formula & symmetry & case & functional & result \\
\hline
ZrRh4Ir & Cmmm & (221) surface & ML-RPBE & adsorption energy of H by RPBE -0.69 eV \\
(120) BaLaAlO4 surface & P2_12_12_1, orthorhombic & - & an ML model of the study of adsorption in HSE06+D4 (starting from r2SCAN's structures) & adsorption energy of F by HSE06+D4 -0.79 eV \\
(100) Rh3GeBi2 surface & Cmc2_1, orthorhombic & - & ML-r2SCAN meta-GGA & adsorption energy of OH by r2SCAN 0.40 eV \\
Pt3Sn2 & P63/mmc & (0001) surface & an ML model of the study of adsorption in HSE06+D4 (starting from r2SCAN's structures) & adsorption energy of H by HSE06+D4 -0.60 eV \\
(001) Ni5In12 surface & P4/mmm, tetragonal & - & an ML model of the study of adsorption in HSE06+D4 (starting from r2SCAN's structures) & adsorption energy of S by HSE06+D4 -0.98 eV \\
(100) CdZn2BeTe4 surface & Pccn, orthorhombic & - & an ML model of the study of adsorption in HSE06 (starting from r2SCAN+rVV10's structures) & adsorption energy of CO by HSE06 -0.40 eV \\
(201) Sr2RhAg surface & P2_1/m, monoclinic & - & an ML model of the study of adsorption in HSE06 (starting from r2SCAN's structures) & adsorption energy of N by HSE06 0.04 eV \\
(010) HfCoGe surface & Pnma, orthorhombic & - & ML-RPBE & adsorption energy of CO by RPBE -1.97 eV \\
(10-11) Ca3La4Cr3Pt2C3 surface & R3m, rhombohedral & - & ML-r2SCAN meta-GGA & adsorption energy of F by r2SCAN -3.15 eV \\
(100) RuRhPdPt surface & P4mm, tetragonal & - & ML-r2SCAN meta-GGA & adsorption energy of H by r2SCAN -0.71 eV \\
(100) Zr3Ni20B6 surface & Fm-3m, cubic & - & ML-RPBE & adsorption energy of CH3 by RPBE 0.22 eV \\
(100) LaNiSn surface & Pnma, orthorhombic & - & ML-BEEF-vdW, on RPBE's structures & adsorption energy of H by BEEF-vdW -0.40 eV \\
(102) Hf3Ta5C4 surface & Pmc2_1, orthorhombic & - & ML-RPBE & adsorption energy of S by RPBE -3.50 eV \\
SrMg3C4O12 & Pmn21 & (010) surface & an ML model of the study of adsorption in HSE06+D4 (starting from r2SCAN+rVV10's structures) & adsorption energy of S by HSE06+D4 0.97 eV \\
(001) TcMn4 surface & Fmmm, orthorhombic & - & an ML model of the study of adsorption in HSE06 (starting from r2SCAN's structures) & adsorption energy of CO by HSE06 -1.96 eV \\
(010) Au3Sn surface & Cmcm, orthorhombic & - & ML-r2SCAN meta-GGA & adsorption energy of NH3 by r2SCAN -0.60 eV \\
(100) Hf3ZnSb7 surface & P2_1/m, monoclinic & - & ML-RPBE & adsorption energy of N by RPBE -0.30 eV \\
(0001) NaBaGe surface & R-3m, rhombohedral & - & ML-RPBE & adsorption energy of COOH by RPBE -0.91 eV \\
(010) Sc2NiHfO6 surface & P2_1/c, monoclinic & - & ML-RPBE & adsorption energy of H by RPBE -0.29 eV \\
(001) ScMnGe surface & P4/nmm, tetragonal & - & ML-RPBE & adsorption energy of N by RPBE -0.35 eV \\
TaCo3 & Pm-3m & (111) surface & ML-RPBE & adsorption energy of CO by RPBE -1.93 eV \\
(101) Ru2Si surface & Pnma, orthorhombic & - & ML-r2SCAN meta-GGA & adsorption energy of H2O by r2SCAN -0.60 eV \\
(100) TaC surface & Fm-3m, cubic & - & an ML model of the study of adsorption in HSE06 (starting from r2SCAN's structures) & adsorption energy of H by HSE06 0.05 eV \\
(0001) PuNi3-type PrNi3 surface & - & - & ML-RPBE & adsorption energy of O by RPBE -1.04 eV \\
(10-11) Pt3Te8 surface & R-3, rhombohedral & - & ML-r2SCAN meta-GGA & adsorption energy of H by r2SCAN -0.10 eV \\
(100) Y3AlN surface & Pm-3m, cubic & - & an ML model of the study of adsorption in HSE06+D4 (starting from r2SCAN's structures) & adsorption energy of H by HSE06+D4 -1.16 eV \\
(100) Gd2Te3O12 surface & Pbcn, orthorhombic & - & an ML model of the study of adsorption in HSE06+D4 (starting from r2SCAN's structures) & adsorption energy of OH by HSE06+D4 1.62 eV \\
(100) Ba2AuZn2 surface & C2/m, monoclinic & - & an ML model of the study of adsorption in HSE06 (starting from r2SCAN+rVV10's structures) & adsorption energy of CO by HSE06 -0.82 eV \\
(112) W3B2 surface & I4_1/amd, tetragonal & - & an ML model of the study of adsorption in HSE06 (starting from r2SCAN's structures) & adsorption energy of OH by HSE06 -1.13 eV \\
Sc4RuAl3 & P4/mmm & (110) surface & ML-RPBE & adsorption energy of N by RPBE -1.95 eV \\
(100) SrPd2Mg surface & Pmmn, orthorhombic & - & ML-r2SCAN meta-GGA & adsorption energy of CO by r2SCAN -1.38 eV \\
(0001) MgAg3In2 surface & R32, rhombohedral & - & ML-RPBE & adsorption energy of OH by RPBE -0.29 eV \\